Estimated by a model fitted to DFT

ML-predicted HSE06 gives the tellurium–lithium complex (Te_O–Li_i) in β-Ga2O3 (C2/m) (remark: shallow levels aren't counted) an ε(+5/+3) − Ev of 0.61 eV.

ML-predicted HSE06 gives the nitrogen–tin complex (N_O–Sn_Hf) in m-HfO2 (remark: shallow levels aren't counted) an ε(+2/-1) − Ev of 1.74 eV.

estimated HSE06 predicts that Be on Al's site next to Sn on Al's site in wurtzite AlN (P63mc) (remark: shallow levels aren't counted) has an ε(+1/0) − Ev of 0.46 eV.

estimated HSE06 predicts that the tellurium–vacancy complex (Te_Si–V_Si) in 4H-SiC (P63mc) (remark: shallow levels aren't counted) has an ε(+1/0) − Ev of 1.49 eV.